# Values estimated by a neural network for known or invented materials (not simulated directly)

amorphous Si–Sb–Te–S (6 at.% Si, 18 at.% Sb, 54 at.% Te and 22 at.% S) by an ML model of a learned potential => density ρ 5.0 g/cc
Al2TaO5 [P2_1/c], Al_i, growth conditions most conducive to defect formation by ML-r2SCAN with HSE06 band edges (remark: further charges may be stable) => defect formation energy E^f for a mid-gap Fermi level 3.6 eV
Pt2GaSi [Pmmn] by ML-DFT (r2SCAN) => bulk modulus K 172 GPa
Ca2ZnMoO6 [C2/m] by ML-DFT (r2SCAN) => CBM effective mass 2.0 m_0
Zn2GdSbO6 [P21/c] by ML-DFT (r2SCAN) (remark: without LO-TO splitting) => maximum zone-center phonon frequency (no LO-TO splitting) 714 cm⁻¹
Sr (10-10) (P6_3/mmc)/AgYTe2 (100) (P-42_1m), coincidence cell 3 by ML-r2SCAN+rVV10 with HSE06 band edges (remark: this method failed a lab check) => barrier height ΦBn 0.3 eV
Ca3Al2Si3O12 [Ia-3d], As on O's site by ML-r2SCAN with HSE06 band edges (remark: further charges may be stable) => trap level Et − Ev (0/+1) 3.3 eV
Mo (100)/ML MoTe2 contact by ML-r2SCAN+rVV10 => energy per unit area to separate the interface into unrelaxed slabs 2.1 J m-2